Neural-network predictions (not calculations):

When a neutral Cd vacancy in SrNdCd2O6 (strontium neodymium cadmium oxide) (space group No. 139) (cadmium-rich environment) is calculated with ML-r2SCAN, the formation energy E_f is 3.70 eV.
We ran ML-r2SCAN on V3PbN4 (vanadium lead nitride) (space group No. 187) and found that its electrical resistivity at 300 K is 17.0 μΩ-cm.
We ran ML-r2SCAN with HSE06 band edges on Mo2N on Si(001) (remark: this method failed a lab check) and found that its Schottky barrier Φ_n is 0.56 eV.
We ran ML-r2SCAN on the (110) surface of La-Y-In-Ag compound La10YIn2Ag (space group No. 71) and found that its energy of oxygen adsorption with the regularized-restored SCAN (r²SCAN) functional is -3.53 eV.
When a S self-interstitial in Mg2SiS4 (space group No. 62) (growth conditions giving the lowest defect formation energy) is calculated with ML-r2SCAN with HSE06 band edges (remark: further charges may be stable), the formation energy with the Fermi level at midgap is 1.59 eV.
We ran ML-r2SCANh on Cs2PbO3 (cesium lead oxide) (space group No. 36) (remark: without LO-TO splitting) and found that its highest phonon wavenumber at q = 0 (without LO–TO splitting) is 605 cm^-1.
We ran ML-r2SCAN+rVV10 with HSE06 band edges on a rhombohedral IrF3 (01-12)/rhombohedral Al6Ge5 (10-11) junction and found that its valence band offset (film relative to the substrate) is -0.79 eV.
When the Zr-Cu-Hf compound ZrCu2Hf2 (space group No. 51) is calculated with ML-PBEsol + SOC, the electrical resistivity at 300 K is 81 μΩ-cm.
When FeRuP6 (iron ruthenium phosphide) (space group No. 12) is calculated with ML-r2SCAN, the bulk elastic modulus is 164 GPa.
When the Ca-Mg-Au compound CaMg5Au2 (space group No. 71) is calculated with ML-r2SCAN, the bulk elastic modulus is 50.6 GPa.
We ran ML-r2SCAN on the Ba-Pd compound BaPd2 (space group No. 227) and found that its electrical resistivity at 300 K is 29.9 μΩ-cm.
When a substitutional Al impurity at the Mg site in Mg3Zr8Ti4O27 (magnesium zirconium titanium oxide) (space group No. 156) is calculated with an ML model of the study of a defect (r2SCAN, against HSE06's band edges) (remark: further charges may be stable), the energy of formation of the defect with the Fermi energy at the gap centre, in the growth limit that favours it is -1.35 eV.